# Estimates from a network trained on simulations for known or invented materials (not calculations)

* Ti₅Si₃/F-terminated diamond (110) interface: ML-r2SCAN with HSE06 band edges (remark: this method failed a lab check) hole barrier 4.44 eV
* Cr₃Ge/Ge (001) interface: ML-r2SCAN with HSE06 band edges (remark: this method failed a lab check) hole barrier 0.04 eV
* Ti3SiC2 on diamond(001): ML-r2SCAN with HSE06 band edges (remark: this method failed a lab check) hole barrier 1.24 eV
* VNi2Ga on AlN(0001): ML-r2SCAN with HSE06 band edges (remark: this method failed a lab check) hole barrier 3.16 eV
* Y₂C/GaN (0001) interface: ML-r2SCAN with HSE06 band edges (remark: this method failed a lab check) hole barrier 2.43 eV
* ScPd₃/AlGaN₂ (0001) interface: ML-r2SCAN with HSE06 band edges (remark: this method failed a lab check) hole barrier 2.22 eV
* ScGe on diamond(110): ML-r2SCAN with HSE06 band edges (remark: this method failed a lab check) hole barrier 1.06 eV
* YNi/diamond (001) interface: ML-r2SCAN with HSE06 band edges (remark: this method failed a lab check) hole barrier 1.10 eV
* Sc₃RuC₄/CdS (0001) interface: ML-r2SCAN with HSE06 band edges (remark: this method failed a lab check) hole barrier 2.47 eV
* Be4B on Ga2AsSb(001): ML-r2SCAN with HSE06 band edges (remark: this method failed a lab check) hole barrier 0.45 eV
* HfRh/Si (001) interface: ML-r2SCAN with HSE06 band edges (remark: this method failed a lab check) hole barrier 0.70 eV
* CuZn/GaN (0001) interface: ML-r2SCAN with HSE06 band edges (remark: this method failed a lab check) hole barrier 2.10 eV
* ScGa₂/SiGe (110) interface: ML-r2SCAN with HSE06 band edges (remark: this method failed a lab check) hole barrier 0.50 eV
* V₃Rh/β-Ga₂O₃ (2̄01) interface: ML-r2SCAN with HSE06 band edges (remark: this method failed a lab check) hole barrier 4.40 eV
* Hf2Ni on ZnO(0001): ML-r2SCAN with HSE06 band edges (remark: this method failed a lab check) hole barrier 3.01 eV
* YPb₃/InP (001) interface: ML-r2SCAN with HSE06 band edges (remark: this method failed a lab check) hole barrier 1.30 eV
* YZn12 on InGaP2(001): ML-r2SCAN with HSE06 band edges (remark: this method failed a lab check) hole barrier 1.05 eV
* Ti₂Ga/6H-SiC (0001̄) interface: ML-r2SCAN with HSE06 band edges (remark: this method failed a lab check) hole barrier 2.24 eV
* Ta₂Co/Si (001) interface, with interfacial Ir: ML-r2SCAN with HSE06 band edges (remark: this method failed a lab check) hole barrier 0.52 eV
* Mo₃P/3C-SiC (001) interface: ML-r2SCAN with HSE06 band edges (remark: this method failed a lab check) hole barrier 1.74 eV
* Ni₂In/ZnSe (001) interface: ML-r2SCAN with HSE06 band edges (remark: this method failed a lab check) hole barrier 1.21 eV
* TiRu/GaAs (110) interface: ML-r2SCAN with HSE06 band edges (remark: this method failed a lab check) hole barrier 0.76 eV
* Re/β-Ga₂O₃ (010) interface: ML-r2SCAN with HSE06 band edges (remark: this method failed a lab check) hole barrier 3.61 eV
* Hf₃Si₂/F-terminated diamond (001) interface: ML-r2SCAN with HSE06 band edges (remark: this method failed a lab check) hole barrier 4.58 eV